Estimates, from a fitted model

Columns: ML-estimated direct energy gap [eV]; ML-estimated coefficient of thermal conductivity [W/(m K)]; ML-estimated formation enthalpy [eV/atom]; ML-estimated Young's modulus [GPa]; ML-estimated Debye temperature θ_D [K]
Ga4GeC4 2.23, 7.9, 0.17, 207, 513
Cd<sub>2</sub>GeSe<sub>4</sub> 2.08, 1.35, -0.56, 45.0, 193
Hf<sub>3</sub>CI<sub>3</sub>N<sub>4</sub> 2.43, 3.17, -1.19, 54, 183